Estimated by a model fitted to DFT

formula	theory	remark	work of separation [J/m2]
P63/mmc Hf(10-10) on P6/mmm LaZn5(11-21)	ML-r2SCAN+rVV10	-	3.1
trigonal PtSe2 (0001) on top of monoclinic Co2Al9 (101)	ML-r2SCAN+rVV10	-	1.3
rhombohedral YOF (0001) on top of tetragonal ZnF2 (110)	ML-r2SCAN+rVV10	-	0.5
P6/mmm ThIr5(11-21) on R-3c Ni3C(01-12)	ML-r2SCAN+rVV10	-	4.6
cubic SrTiO3 (100) on top of tetragonal Cu2ZnSnSe4 (100)	ML-r2SCAN+rVV10	-	0.4
Zr (0001) bonded to HfO2 (100) (polar orthorhombic hafnia type)	ML-r2SCAN+rVV10	this method failed a lab check: a work of adhesion's change between two substrates	2.5
zircon-type ZrSiO4 (110) on top of tetragonal Li2CN2 (101)	ML-r2SCAN+rVV10	-	0.7
tetragonal Pt2Si (101) on top of hexagonal NbSe2 (0001)	ML-r2SCAN+rVV10	-	1.1
P-62m CaAgP(10-10) on P63mc InN(0001)A	ML-r2SCAN+rVV10	-	2
cubic CuI (110) on top of cubic SrZrO3 (100)	ML-r2SCAN+rVV10	-	0.6
rhombohedral SmSI (0001) on top of cubic AlP (111)A	ML-r2SCAN+rVV10	-	0.3
cubic CoAl (111) on top of hexagonal ScTe (10-10)	ML-r2SCAN+rVV10	-	2.3
CsCl-type HoMg (110) on top of orthorhombic ZnSiN2 (010)	ML-r2SCAN+rVV10	this method failed a lab check: work of separation	2.7
orthorhombic ZrPtGe (100) on top of orthorhombic Pd2B (010)	ML-r2SCAN+rVV10	-	3.7
P63/mmc Ta2AlC(0001) on P-6m2 TaN(10-11)	ML-r2SCAN+rVV10	-	5.1
orthorhombic TiGe2 (010) on top of hexagonal Ta5N6 (0001)	ML-r2SCAN+rVV10	-	2.6
cubic IrP3 (100) on top of cubic Ge (100)	ML-r2SCAN+rVV10	-	2
face-centered cubic Au (111) on top of cubic Laves phase LuIr2 (100)	ML-r2SCAN+rVV10	-	3
P63/m Ti3Se4(11-20) on P-3m1 Ge2Sb2Te5(0001)	ML-r2SCAN+rVV10	this method failed a lab check: work of separation	0.2
tetragonal TaAs (001) on top of monoclinic Nb2O5 (111)	ML-r2SCAN+rVV10	this method failed a lab check: work of separation	2.8
P6/mmm SrPd5(10-10) on P63/m PrBr3(10-10)	ML-r2SCAN+rVV10	this method failed a lab check: work of separation	0.7
P63/mmc Ta2GaC(0001) on Fm-3m BaF2(111)	ML-r2SCAN+rVV10	this method failed a lab check: work of separation	0.8
Ce(111) on SiO2(0001) (quartz structure)	ML-r2SCAN+rVV10	this method failed a lab check: a work of adhesion's change between two substrates	0.4
CrB-type TaB (010) on top of rhombohedral Ge4As2Te7 (0001)	ML-r2SCAN+rVV10	this method failed a lab check: work of separation	2.7